Machine-learning estimates, not calculations

polar orthorhombic HfO2, W at a site normally held by Hf adjacent to the W-on-Hf substitution by ML-predicted HSE06 => association energy for W_Hf(0) + W_Hf(0) → W_Hf–W_Hf(0) 0.23 eV
4H-SiC in P63mc, Mg_C-Ta_C complex by estimated HSE06 => stabilization energy of the pair in Mg_C(-2) + Ta_C(+1) → Mg_C–Ta_C(-1) 1.35 eV